These calculated values have been blurred a little, so none is exact

1. MgO (space group Fm-3m), nearest-neighbor pair of substitutional F on the O sublattice and an Al atom occupying a Mg site: approximate HSE06 E(+2/0) − E_VBM 6.14 eV
2. rutile TiO2, Nb-on-Ti substitution and one H atom in an interstitial position on neighbouring sites: approximate HSE06 (remark: sensitive to the host's soft mode) thermodynamic charge transition level (+2/0) from the valence band 3.15 eV
3. zinc-blende GaAs (space group F-43m), As vacancy beside a S atom occupying an As site: approximate HSE06 (remark: S_As–v_As(-1) can rearrange into a lower defect; the host may rearrange around S_As–v_As(-1); S_As–v_As can rearrange into a lower defect; v_As can rearrange into a lower defect) defect-pair binding energy for S_As(+1) + v_As(-1) + e⁻ → S_As–v_As(-1) 0.27 eV
4. w-AlN, nearest-neighbour pair of a single C atom replacing N and the C-on-N substitution: approximate HSE06 transition level above valence band (0/-1) 2.1 eV
5. monoclinic ZrO2 (space group P21/c), nearest-neighbour configuration of Si at a site normally held by Zr and Cl substituting for O: approximate HSE06 (remark: the host may rearrange around Cl_O–Si_Zr(+3)) energy lowering upon pairing, Cl_O(+2) + Si_Zr(+1) → Cl_O–Si_Zr(+3) 1.6 eV
6. corundum (Al2O3), F_O-F_O complex: approximate HSE06 transition level below conduction band (0/-2) 0.12 eV
7. 4H-SiC (space group P63mc), F on C's site next to vanadium (V, which isn't a vacancy) on Si's site: approximate HSE06 Eb (neutral pair from neutral constituents, positive = bound) 2.21 eV
8. BeO (space group P63mc), C hopping via vacancies, wurtzite, on O's site, paired with a vacancy of O, charge 0: approximate r2SCAN migration barrier (within the (0 0 1) plane) 3.2 eV